Surrogate-model predictions for real and hypothetical materials (not calculations):

W<sub>5</sub>Ni<sub>9</sub>Cu<sub>10</sub>Zn<sub>6</sub> [F-43m, No. 216] was studied in ML-r2SCAN, where its predicted band gap equals 0.00 eV.